# Approximate values from a learned model (not first-principles results)

[ML-r2SCAN meta-GGA] Au2BaGe6N6Sr8 in R3m, no. 160: P-wave velocity VP = 4.25 km s⁻¹
[ML-r2SCAN meta-GGA] Ga4Zn5 in I4/mmm, no. 139: interband ε2 at 0.5 eV = 120
[ML-r2SCAN meta-GGA] NiRuSn2Ta2 in I-42d, no. 122: speed of sound (transverse waves) = 2.70 km s⁻¹
[ML-r2SCAN meta-GGA] B26In2Ni6Pa3Tm3 in Imm2, no. 44: V/N = 10.03 A^3/atom
[ML-r2SCAN meta-GGA] La14FeCo8Au in C2/m: optical absorption per unit volume of a small spherical particle in water between 400 and 700 nm = 14.5 μm²/μm³
[ML-r2SCAN meta-GGA] Pd3Pt4Cu in C2/m: interband ε2 at 5 eV = 4.63
[ML-r2SCAN+rVV10 shifted to the HSE06 gap] As2K2Na6PRb in P-1, no. 2: ideal solar cell efficiency for a 0.5 μm thick absorber with direct absorption only = 27.2 %
[ML-r2SCAN meta-GGA] AgGeIn in P-62m, no. 189: optical absorption per unit volume of a small spherical particle in water between 700 and 1350 nm = 2.45 μm²/μm³
[ML-r2SCAN+rVV10] C7H4OBr2 in P21/m, no. 11: energy separation to the next conduction band = 0.03 eV
[ML-r2SCAN with spin–orbit coupling] FrMg4Sb3 in P4/mmm, no. 123: magnitude of the valence-band spin splitting = 0.00 meV
[ML-r2SCAN meta-GGA] HgSc2Te in Cmcm, no. 63: P-wave velocity VP = 4.04 km s⁻¹
[ML-r2SCAN+U] NaO6Ti2V in C2/c, no. 15: phonon free energy at 600 K = -39 meV per atom